Estimates for ideal, clean interfaces

According to ML-r2SCAN+rVV10, a film of Cmcm CaAg (001) on Pm-3m NbRh3 (111) has a separation work of 2.7 J m⁻².
At the ML-r2SCAN+rVV10 level, a film of Cmcm CrB (111) on P-3m1 MgCl2 (0001) (remark: this method failed a lab check: work of separation) shows a separation work of 0.2 J m⁻².
At the ML-r2SCAN+rVV10 level, a film of P6/mmm MgB2 (10-11) on R-3m CuAlO2 (11-20) (remark: this method failed a lab check: work of separation) shows a separation work of 1.3 J m⁻².
According to ML-r2SCAN+rVV10, Ir (001)/Sc-terminated ScB2 (0001) (remark: this method has passed no lab check, and failed one on pairs that react) has an ideal work of separation (W_sep) of 6 J m⁻².